Values estimated by a neural network for possibly hypothetical materials

When In3O2F4 in P2_1/c, monoclinic is calculated with ML-r2SCAN+U, the E is 110 GPa.

We ran ML-r2SCAN+rVV10 on Ca2PdSi (calcium palladium silicide) in R3m, rhombohedral and found that its E is 33.9 GPa.

When Si15Pt2Pd in P2_1/m, monoclinic is calculated with ML-r²SCAN, the E is 161 GPa.

When NbCrNi2 in P4/mmm is calculated with ML-r²SCAN, the E is 226 GPa.

We ran ML-r2SCAN+rVV10 on Si3C13 in P2, monoclinic and found that its E is 212 GPa.

When Mg2AlO4 in Fd-3m is calculated with ML-r2SCAN+U, the E is 185 GPa.

We ran ML-r²SCAN on LaScO2 in R-3m and found that its E is 158 GPa.

When Er8Os5Cu3 intermetallic in I4/mmm, tetragonal is calculated with ML-r²SCAN, the E is 138 GPa.

When C2H3NaS3 in P21/c is calculated with ML-r2SCAN+rVV10, the E is 17.2 GPa.

When Ti2V3Sb2As3O20F5 in Pnma, orthorhombic is calculated with ML-r2SCAN+U, the E is 104 GPa.

We ran ML-r²SCAN on Mg2Ga12BiC3 (magnesium gallium bismuth carbide) in P-3m1, trigonal and found that its E is 80 GPa.

When NaH2PO4 in Pna2_1, orthorhombic is calculated with ML-r2SCAN+rVV10, the E is 52 GPa.